| Compound | Space group | Functional | Density-of-states mass of conduction electrons [m0] |
|---|---|---|---|
| orthorhombic Mo2SiS6 | #39 | ML-r2SCAN+rVV10 | 2.33 |